β-NiB4O7(150), from the bulk band edges by ML-hybrid DFT (HSE06) → E_vac − E_VBM 8.85 eV
Ca3MgHfSi3O12(111) in Ia-3, from the bulk band edges by ML-hybrid DFT (HSE06) → E_vac − E_VBM 7.60 eV
AlPO4(150) in Cmcm, from the bulk band edges by ML-hybrid DFT (HSE06) → E_vac − E_VBM 9.58 eV
C2H9Cl2NNiO4 in P21, (101) surface, from the bulk band edges by ML-hybrid DFT (HSE06) → E_vac − E_VBM 7.64 eV